Machine-learning estimates for materials that may not exist:

[ML-DFT (r2SCAN)] AgBaAsO4 in Pnma, orthorhombic: stiffness coefficient c11 = 95 GPa
[ML-r2SCAN+rVV10 shifted to the HSE06 gap] RbUSe4 in P4/nbm, tetragonal: RI at 589 nm (polarization ⊥ c) = 3.1
[ML-r2SCAN and HSE06] Lu2Zn2O5 in Pna21, orthorhombic: maximum thickness-shear-mode (TSM) coupling coefficient k² = 1 %
[ML-r2SCAN+rVV10] tetragonal YSi2(001)/cubic HfN(100) interface: minimum interfacial distance = 2.4 Å